Estimates from a network trained on simulations:

With ML-r2SCAN meta-GGA, we obtain for the (10-10) surface of Nb (P63/mmc) a work function Φ of 4.01 eV.
With ML-r2SCAN+rVV10, we obtain for amorphous Ni92Zr8 oxide (remark: a learned potential made the glass) an energy of formation from the elements of -1.64 eV per atom.
Calculations on LaRu₂Ga₂C (No. 123) with ML-r2SCAN meta-GGA yield a Drude plasma frequency of 3.82 eV.
With ML-r2SCAN meta-GGA, we obtain for the (010) surface plane of La₄Y₆Zr₅Nb₅N₂₀ (No. 5) an E_surf of 1.43 J m-2.
Calculations on the (110) surface plane of sodium metaantimonate (NaSbO₃) (No. 15) with ML-r2SCAN meta-GGA yield an ionization potential (IP) of 6.46 eV.
With an ML model of the study of a defect (r2SCAN, against HSE06's band edges), we obtain for As on Se's site in Bi2O2Se (I4/mmm) (remark: further charges may be stable) a defect formation energy for a midgap Fermi level, minimized over the allowed atomic chemical potentials of 1.47 eV.
With ML-r2SCAN meta-GGA, we obtain for Mn4Cr2GeSi (P-4m2) a shear modulus μ of 60 GPa.
Calculations on HgGaP (P3m1) with ML-r2SCAN+rVV10 (remark: without LO-TO splitting) yield a highest-frequency Γ mode without LO–TO splitting of 369 cm-1.